Task: estimate the ML-RPBE result for the (010) face of Y2FeNi10Ge3 (Cm, #8).
Answer: adsorption energy of O by RPBE -1.26 eV